Q: What does ML-vdW-DF-cx give for Nb3Co2Te10 (space group P-3m1)?
A: The heat of formation is -0.33 eV atom⁻¹.